Machine-learning estimates for real and hypothetical materials (not calculations):

compound; symmetry; functional; elastic constant (C44) [GPa]
CrLaB4; P6/mmm; ML-DFT-r2SCAN; 163.6
BaAgScO3; P21/m; ML-DFT-r2SCAN; 25.1
NdTi6Mg4; R-3m; ML-DFT-r2SCAN; 33.6
Ba3Al12S20; Pm; ML-DFT-r2SCAN; 21.3
Ni5Ag6N2Cl16; I-4; ML-r2SCAN+rVV10; 7.3
Y3MgNi2Rh3; I4mm; ML-DFT-r2SCAN; 37.2
Cu3As; I4/mmm; ML-DFT-r2SCAN; 40.0
Cu3MnSe4; P-43m; ML-DFT-r2SCAN; 17.2
Ag3VOS3; Cmc21; ML-DFT-r2SCAN; 8.3
Tl2MoO4; P-1; ML-DFT-r2SCAN; 11.2
ZrPt12In3; C2/m; ML-DFT-r2SCAN; 86.5
Co7Y; Fm-3m; ML-DFT-r2SCAN; 84.1
MgAu2ZnGa; P3m1; ML-DFT-r2SCAN; 29.0
CaZnAl; Imm2; ML-DFT-r2SCAN; 44.8
Zr3Cu3Zn2Al; Amm2; ML-DFT-r2SCAN; 72.5
Cs3OsH7; Fmm2; ML-DFT-r2SCAN; 8.7
Tm2O2Se; P-3m1; ML-DFT-r2SCAN; 82.8
Ba2MnZrSe5; Cmc21; ML-r2SCAN+rVV10; 18.9
HoSb3; Pm-3m; ML-DFT-r2SCAN; 12.7
BaFePdIn5; Imm2; ML-DFT-r2SCAN; 27.8
Tm2Au2Si; P42/mnm; ML-DFT-r2SCAN; 53.8
Ca4GaPd; Imm2; ML-DFT-r2SCAN; 14.4
Bi9Se; Cm; ML-r2SCAN+rVV10; 18.6
DyGaCo3Ni2; P3m1; ML-DFT-r2SCAN; 46.2
Pd9Pt9Pb2; Cmmm; ML-DFT-r2SCAN; 59.0
Ta3Zn3C; Fd-3m; ML-DFT-r2SCAN; 129.0
La3Co2(OSe)2Se; I4/mmm; ML-DFT-r2SCAN; 34.1
BaZnAsO; P-3m1; ML-DFT-r2SCAN; 29.2
Zn2AuGaO6; P4/nmm; ML-DFT-r2SCAN; 44.8
Hf2IrPt3Ge4; P-4m2; ML-DFT-r2SCAN; 48.7
BaPd3Ag2; P6/mmm; ML-DFT-r2SCAN; 39.7
BiAuIn4Se8; R3m; ML-r2SCAN+rVV10; 11.6